Estimates, from a fitted model

# ML-estimated heat of formation [eV/atom]; ML-estimated Debye temperature [K]; ML-estimated Young's modulus [GPa]; ML-estimated highest phonon frequency [wavenumbers]; ML-estimated atomic volume [Å³]
CdCl3Na: -1.65 204 27 260 24.2
PtSe: -0.32 192 72 270 20.7
FeIr3Mg3O19Sr9: -2.51 375 150 670 13.27
BrIn4O7Pr: -2.18 340 120 690 14.98
BISe: -0.12 146 21 940 29.2
O4OsZn2: -1.44 373 140 720 11.24
BrInSe4Sr3: -1.86 212 51 230 28.9
Cr5N6: -0.62 759 430 680 8.56
nickel orthotitanate: -2.13 581 200 740 10.27
La5As3 [P63/mcm]: -1.30 224 90 180 29.0
MgPt2: -0.60 268 170 260 15.86
SiTi2: -0.72 591 250 430 15.60
MgH4(FO)2: -1.97 499 59 3300 8.56
Y2Se3: -2.14 246 66 220 27.8
Cs4Sb6Pt6S23: -0.54 169 32 380 26.2
Bi6GeO10: -1.36 251 90 720 15.59
Na0.1Cs0.9F: -2.87 177 27 210 25.7
CoNb2O8Yb: -2.82 457 190 850 11.69
BaNNa: -0.36 222 45 420 21.8
Cu3Fe: 0.08 344 140 270 11.95
Y4Al23Cu6: -0.37 497 150 350 17.26
platinum(II) iodide [C2/m]: -0.15 117 25 190 32.4
H2ILiS: -0.69 165 14 2200 21.5
AgBr6CeRb2: -1.84 136 21 180 35.6